Within ML-r²SCAN+rVV10, V<sub>2</sub>GaC(0001) covered by Sn(100) is found to have a contact potential difference (CPD) of -0.75 eV.
CsYSe<sub>2</sub> (R-3m) was studied in ML-r²SCAN+rVV10 and r²SCAN, where its h⁺ polaron binding energy equals 56 meV.
Within ML-r²SCAN+U, BeNiO<sub>2</sub> (P3m1) is found to have a μ<sub>0M</sub> of 0.005 T.
V<sub>2</sub>Ni<sub>3</sub>Mo<sub>13</sub>W<sub>4</sub> (Pm-3n) was studied in ML-DFT (r2SCAN), where its volume per atom equals 14.7 Å³/atom.
Hf<sub>5</sub>InN<sub>4</sub> (I4/m) was studied in ML-DFT (r2SCAN) (remark: probably metallic, and in good metals electrons carry most of the heat), where its minimal lattice thermal conductivity (k<sub>min</sub>) equals 1.10 W/m·K.
Within ML-DFT (r2SCAN), YZrIn (P6<sub>3</sub>/mmc) is found to have an ω<sub>p</sub>,max of 2.30 eV.
Within ML-r²SCAN+rVV10, SrHfBi (P4/nmm) is found to have a P-wave velocity V<sub>P</sub> of 3.31 km s⁻¹.
Fe<sub>5</sub>Co<sub>9</sub>Pt<sub>6</sub>Rh<sub>20</sub> (I4/mmm) was studied in ML-DFT (r2SCAN), where its figure of merit ρ<sub>0λ</sub> equals 11.0 ×10⁻¹⁶ Ω m².
Cs2In8Ga3Si3 (Cmc21) was studied in ML-DFT (r2SCAN), where its DOS at E<sub>F</sub> with SOC equals 0.235 per eV per atom.
PbZn<sub>16</sub>Sn<sub>7</sub>O<sub>32</sub> (C2/m) was studied in ML-DFT (r2SCAN), where its estimated dE_g^dir/d ln V equals -4.23 eV.
Bi2SbS4Cl (C2/m) was studied in ML-hybrid DFT (HSE06), where its estimated smallest direct gap including spin–orbit coupling (SOC) equals 0.79 eV.
Within ML-r²SCAN shifted to the HSE06 gap, Mg<sub>2</sub>MnSnS<sub>4</sub> (Cc) is found to have an estimated onset–gap separation (E<sub>onset</sub> − E<sub>gap</sub>) of 0.161 eV.
AuNpN (P4/nmm) was studied in ML-DFT (r2SCAN), where its R at the reflectance dip equals 34.9 %.
MgF<sub>2</sub>(101) covered by AgGaS<sub>2</sub>(101) was studied in ML-r²SCAN+rVV10, where its potential step due to the interface dipole equals 0.55 eV.
MgPd<sub>4</sub>Zn<sub>8</sub> (I4/mmm) was studied in ML-DFT (r2SCAN), where its lowest volume plasmon energy E<sub>p</sub> equals 11.4 eV.
LaNiPdAl (R3m) was studied in ML-DFT (r2SCAN), where its 700–1350 nm absorption cross section per volume of a sphere in water in the small-particle limit equals 6.20 μm²/μm³.
NaGe<sub>2</sub>N<sub>3</sub> (Cmc2<sub>1</sub>) was studied in ML-r²SCAN+rVV10, where its energy of the next conduction band above the lowest one equals 2.13 eV.
Within ML-DFT (r2SCAN), La<sub>8</sub>AuSn<sub>2</sub> (C2/m) is found to have a Re ε<sub>r</sub> at 633 nm wavelength of -5.2.
Within ML-DFT (r2SCAN), Hf6MnCrIr2Pd2 (P-6m2) is found to have a calculated density of 14.1 g cm⁻³.
Within ML-DFT (r2SCAN), sodium hexafluoroplumbate (Na<sub>2</sub>PbF<sub>6</sub>) (P4<sub>2</sub>/mnm) is found to have a phonon free energy F<sub>ph</sub>(50 K) of 42.9 meV per atom.
Within ML-r²SCAN+rVV10 shifted to the HSE06 gap, C<sub>8</sub>H<sub>24</sub>Ge<sub>2</sub>GaP (P-1) is found to have an ideal solar conversion efficiency of a 0.5 micron thick PV cell without phonon-assisted absorption of 0.0 %.
Within ML-DD-r²SCANH with spin-orbit coupling, MgAlSi2S4 (Pc) is found to have a smallest vertical gap relative to the band gap E<sub>g</sub>, both from DD-r2SCANH of 0.136 eV.
Within ML-DFT (r2SCAN), RbCaVO<sub>4</sub> (P2<sub>1</sub>/m) is found to have an estimated derivative of the band gap with respect to ln V of -0.54 eV.
Within ML-r²SCAN+rVV10, MgMn2InSn3Te3 (I4/m) is found to have a 700–1350 nm absorption cross section per volume of a sphere in water in the small-particle limit of 3.53 μm²/μm³.